{"formula": "Ba6Sr2Zn5Ga3", "sg": "Amm2", "xc": "ML-r2SCAN meta-GGA", "interband ε2 at 0.5 eV": 55}
{"formula": "Hf5Ga3S", "sg": "P63/mcm", "xc": "ML-r2SCAN meta-GGA", "interband ε2 at 0.5 eV": 46}
{"formula": "Au5Zn5Al", "sg": "P-1", "xc": "ML-r2SCAN meta-GGA", "interband ε2 at 0.5 eV": 84}
{"formula": "LuPt9Sn2", "sg": "P4/mmm", "xc": "ML-r2SCAN meta-GGA", "interband ε2 at 0.5 eV": 23}
{"formula": "Ba6PdSn", "sg": "C2/m", "xc": "ML-r²SCAN+rVV10", "interband ε2 at 0.5 eV": 35}
{"formula": "Zr3Ni2Zn4", "sg": "P-62m", "xc": "ML-r2SCAN meta-GGA", "interband ε2 at 0.5 eV": 62}
{"formula": "CrRhCuGa", "sg": "F-43m", "xc": "ML-r2SCAN meta-GGA", "interband ε2 at 0.5 eV": 26}
{"formula": "AcSc5Se6", "sg": "C2/m", "xc": "ML-r2SCAN meta-GGA", "interband ε2 at 0.5 eV": 30}
{"formula": "RbRu4B", "sg": "P-1", "xc": "ML-r2SCAN meta-GGA", "interband ε2 at 0.5 eV": 59}
{"formula": "La4Pd4Bi3Sb5", "sg": "P-4m2", "xc": "ML-r²SCAN+rVV10", "interband ε2 at 0.5 eV": 66}
{"formula": "CaFeAs2", "sg": "P21/m", "xc": "ML-r2SCAN meta-GGA", "interband ε2 at 0.5 eV": 24}
{"formula": "Ca4TiZn8In6Cu", "sg": "Cm", "xc": "ML-r2SCAN meta-GGA", "interband ε2 at 0.5 eV": 70}